Machine-learning estimates for materials that may not exist (not calculations).

When Si-Al-Ta-O-N glass (cation ratio Si:Al:Ta = 61:23:16, N/(N+O) = 0.15) is calculated with ML-DFT-r2SCAN (remark: a learned potential made the glass), the energy of formation is -2.61 eV per atom.

We ran ML-DFT-HSE06 on Zr on Sc's site in ScAl3C3 (space group P63/mmc) (remark: further charges may be stable) and found that its (+1/0) charge transition level above the VBM is 0.71 eV.

When Ga$_3$Sm$_5$ (001) (space group P4/ncc, No. 130) is calculated with an ML model of the study of adsorption in HSE06 (starting from r2SCAN's structures), the adsorption energy E$_{ads}$ of O at the HSE06 level is -3.06 eV.

When Cs$_3$Sb$_3$O$_{12}$Ga$_2$ (space group P-62m, No. 189) is calculated with ML-DFT-r2SCAN, the estimated electronic band gap is 2.34 eV.